Surrogate-model predictions

Compound & Method & Remark & Ideal work of separation (W$_{sep}$) [J/m²] \\
\hline
Fm-3m Al(100) on C2 Ni5Ge3(110) & estimated r2SCAN+rVV10 & - & 2.8 \\
Pm-3n Nb3Au(110) on P63/mmc Ti2GaC(10-10) & estimated r2SCAN+rVV10 & - & 3.4 \\
TaB(010) [Cmcm] on top of Zr$_{2}$N$_{2}$S(0001) [P6$_{3}$/mmc] & estimated r2SCAN+rVV10 & this method failed a lab check: work of separation & 4.2 \\
CaAg(001) [Cmcm] on top of Mg(0001) [P6$_{3}$/mmc] & estimated r2SCAN+rVV10 & - & 1.4 \\
ZrO$_{2}$(100) [P4$_{2}$/nmc] on top of GaF$_{3}$(11$\bar{2}$0) [R$\bar{3}$c] & estimated r2SCAN+rVV10 & - & 0.8 \\
Fm-3m Cu(100) on P42/mmc PtS(112) & estimated r2SCAN+rVV10 & this method failed a lab check: work of separation & 2.4 \\
LiPd(0001) [P$\bar{6}$m2] on top of GaN(0001)A [P6$_{3}$mc] & estimated r2SCAN+rVV10 & this method failed a lab check: work of separation & 3.5 \\
Ti(10$\bar{1}$0) [P6$_{3}$/mmc] on top of ScPO$_{4}$(110) [I4$_{1}$/amd] & estimated r2SCAN+rVV10 & this method failed a lab check: work of separation & 2 \\
Cs(110) [Im$\bar{3}$m] on top of As$_{2}$Se$_{3}$(010) [P2$_{1}$/c] & estimated r2SCAN+rVV10 & this method failed a lab check: work of separation & 0.9 \\
TiSe$_{2}$(0001) [P$\bar{3}$m1] on top of Sc$_{2}$C(10$\bar{1}$0) [P$\bar{3}$m1] & estimated r2SCAN+rVV10 & - & 1.9 \\
SrHg(100) [Pm$\bar{3}$m] on top of PdAs$_{2}$(110) [Pa$\bar{3}$] & estimated r2SCAN+rVV10 & - & 2.1 \\
LaTaO$_{4}$(100) [P2$_{1}$/c] on top of ZnSnF$_{6}$(01$\bar{1}$2) [R$\bar{3}$] & estimated r2SCAN+rVV10 & - & 0.6 \\
PdTe(0001) [P6$_{3}$/mmc] on top of Ta(110) [Im$\bar{3}$m] & estimated r2SCAN+rVV10 & - & 3.6 \\
Ta$_{2}$C(01$\bar{1}$1) [P$\bar{3}$m1] on top of Ba$_{2}$ZrO$_{4}$(110) [I4/mmm] & estimated r2SCAN+rVV10 & this method failed a lab check: work of separation & 1.7 \\
BeTe(110) [F$\bar{4}$3m] on top of B$_{6}$O(01$\bar{1}$2) [R$\bar{3}$m] & estimated r2SCAN+rVV10 & - & 1.2 \\
Fd-3m LuIr2(110) on Fm-3m Rb2Te(110) & estimated r2SCAN+rVV10 & this method failed a lab check: work of separation & 1.1 \\
NbAs(001) [I4$_{1}$md] on top of YB$_{6}$(110) [Pm$\bar{3}$m] & estimated r2SCAN+rVV10 & - & 3.8 \\
Ni$_{3}$Sn$_{4}$(001) [C2/m] on top of Co$_{2}$B(110) [I4/mcm] & estimated r2SCAN+rVV10 & - & 3.4 \\
Pnma LaScO3(001) on Cmce KO(110) & estimated r2SCAN+rVV10 & - & 0.8 \\
Fm-3m KCl(100) on F-43m InSb(100) & estimated r2SCAN+rVV10 & - & 0.3 \\
ScPt$_{3}$(100) [Pm$\bar{3}$m] on top of NbGa$_{3}$(001) [I4/mmm] & estimated r2SCAN+rVV10 & - & 5 \\
YB$_{2}$(10$\bar{1}$1) [P6/mmm] on top of Pm(0001) [P6$_{3}$/mmc] & estimated r2SCAN+rVV10 & - & 2.4 \\
TiIr$_{3}$(110) [Pm$\bar{3}$m] on top of VTc(111) [Pm$\bar{3}$m] & estimated r2SCAN+rVV10 & - & 6.3 \\
Ir(100) [Fm$\bar{3}$m] on top of SrGa$_{4}$O$_{7}$(100) [C2/c] & estimated r2SCAN+rVV10 & this method failed a lab check: work of separation & 2.4 \\